Estimates from a network trained on simulations for possibly hypothetical materials (not first-principles results):

Calculations on Ta4Nb5 in I4/mmm with ML-r²SCAN yield a bulk modulus B of 187 GPa.
Calculations on a (010)-oriented MgGeAsP surface in Cc with ML-r²SCAN+rVV10 yield a γ_surf of 0.9 J/m^2.
With ML-r²SCAN+rVV10 with HSE06 band edges, we obtain for Sc_{Sb} in Sb2S6O21 in P-1 (remark: further charges may be stable) a (0/1−) acceptor level above the valence band of 4.8 eV.
Calculations on a FeSn contact on ZnO(0001) with ML-r²SCAN yield an interfacial energy per unit area (γ_int) of 1.2 J/m^2.